Estimated by a model fitted to DFT

Q: What does estimated r2SCAN+rVV10 give for Pnnm Zr2Se(010) on Fm-3m Rb2TeCl6(111) (remark: this method failed a lab check: work of separation)?
A: The W_sep is 1.78 J/m^2.

Task: estimate the estimated r2SCAN+rVV10 result for the RuB2(110)/Au(111) interface (remark: this method has passed no lab check, and failed one on pairs that react).
Answer: W_sep 2.53 J/m^2

Q: What does estimated r2SCAN+rVV10 give for P63/mcm Zr5Si3(10-10) on P213 RuSi(110) (remark: this method failed a lab check: work of separation)?
A: The W_sep is 4.17 J/m^2.

Task: estimate the estimated r2SCAN+rVV10 result for a film of Ca2Sn(100) on CaO(100).
Answer: W_sep 0.77 J/m^2

Task: estimate the estimated r2SCAN+rVV10 result for a film of Sn(100) on MoSe2(0001) (remark: this method failed a lab check: work of separation).
Answer: W_sep 0.43 J/m^2

Q: What does estimated r2SCAN+rVV10 give for P63/mmc WB2(0001) on Fm-3m LiCl(100) (remark: this method failed a lab check: work of separation)?
A: The W_sep is 0.57 J/m^2.

Task: estimate the estimated r2SCAN+rVV10 result for a film of Cu(100) on cubic ZrO2(111) (remark: this method failed a lab check: work of separation).
Answer: W_sep 1.03 J/m^2

Q: What does estimated r2SCAN+rVV10 give for a film of YMg(110) on Ni(111)?
A: The W_sep is 3.63 J/m^2.

Task: estimate the estimated r2SCAN+rVV10 result for NiAl(110) on HfN(110) (rock salt structure) (remark: this method has passed no lab check, and failed one on pairs that react).
Answer: W_sep 3.05 J/m^2

Task: estimate the estimated r2SCAN+rVV10 result for I-42d CuInTe2(103) on P63/mmc AgAlO2(10-10).
Answer: W_sep 0.5 J/m^2

Q: What does estimated r2SCAN+rVV10 give for a film of Ag(111) on Xe(110) (remark: this method failed a lab check: work of separation)?
A: The W_sep is 0.21 J/m^2.

Task: estimate the estimated r2SCAN+rVV10 result for a film of Ti5Te4(110) on cubic C(100) (remark: this method failed a lab check: work of separation).
Answer: W_sep 1.89 J/m^2

Task: estimate the estimated r2SCAN+rVV10 result for P6/mmm NdGa2(0001) on Pm-3m MgAu(110).
Answer: W_sep 2.01 J/m^2

Task: estimate the estimated r2SCAN+rVV10 result for a film of TiS3(10-1) on Ca3GeO(121).
Answer: W_sep 1.64 J/m^2

Q: What does estimated r2SCAN+rVV10 give for a film of SrNb4O6(001) on hexagonal C(0001)?
A: The W_sep is 0.91 J/m^2.

Q: What does estimated r2SCAN+rVV10 give for a film of Pr(0001) on CoAl(110)?
A: The W_sep is 2.9 J/m^2.

Task: estimate the estimated r2SCAN+rVV10 result for a film of hexagonal NbN(10-10) on InF3(0001) (remark: this method failed a lab check: work of separation).
Answer: W_sep 0.85 J/m^2

Q: What does estimated r2SCAN+rVV10 give for the BeO(10−10)/Zr(0001) interface (remark: this method failed a lab check: a work of adhesion's change between two substrates)?
A: The W_sep is 1.24 J/m^2.

Q: What does estimated r2SCAN+rVV10 give for a film of HfH2(112) on Ni3S2(10-11)?
A: The W_sep is 2.19 J/m^2.

Task: estimate the estimated r2SCAN+rVV10 result for a film of Sc2C(0001) on CaPtF6(01-12) (remark: this method failed a lab check: work of separation).
Answer: W_sep 6.97 J/m^2

Q: What does estimated r2SCAN+rVV10 give for a film of Ni3Sn4(20-1) on YVO4(100) (remark: this method failed a lab check: work of separation)?
A: The W_sep is 0.66 J/m^2.

Task: estimate the estimated r2SCAN+rVV10 result for Fm-3m KF(100) on Pnma SrV2O6(001).
Answer: W_sep 0.34 J/m^2

Task: estimate the estimated r2SCAN+rVV10 result for Pm-3m BaSnO3(110) on R3c BiFeO3(11-20).
Answer: W_sep 2.97 J/m^2

Task: estimate the estimated r2SCAN+rVV10 result for a film of Ir(110) on AlInAs2(100) [zincblende (110)] (remark: this method failed a lab check: work of separation).
Answer: W_sep 3.49 J/m^2

Task: estimate the estimated r2SCAN+rVV10 result for a film of Ti2Se(010) on La2O2S(0001) (remark: this method failed a lab check: work of separation).
Answer: W_sep 1.53 J/m^2

Task: estimate the estimated r2SCAN+rVV10 result for P63/mcm Ti5Si3(10-10) on I4/mcm CsN3(112) (remark: this method failed a lab check: work of separation).
Answer: W_sep 1.3 J/m^2

Task: estimate the estimated r2SCAN+rVV10 result for a film of Ta3Al2C(110) on Ti3AlC(110).
Answer: W_sep 4.5 J/m^2

Q: What does estimated r2SCAN+rVV10 give for a film of β-W(110) on Ti(10-10)?
A: The W_sep is 5.23 J/m^2.

Q: What does estimated r2SCAN+rVV10 give for a film of ε-GaSe(0001) on Nb2O5(100)?
A: The W_sep is 0.27 J/m^2.

Task: estimate the estimated r2SCAN+rVV10 result for the HfSiO4(100)/Ta(110) interface (remark: this method failed a lab check: a work of adhesion's change between two substrates).
Answer: W_sep 1.61 J/m^2

Task: estimate the estimated r2SCAN+rVV10 result for Pm-3m LaPb3(111) on P63/mmc ScAl3C3(0001) (remark: this method failed a lab check: work of separation).
Answer: W_sep 1.64 J/m^2

Q: What does estimated r2SCAN+rVV10 give for P63/mmc Lu(0001) on C2/m CuAl(001)?
A: The W_sep is 3.35 J/m^2.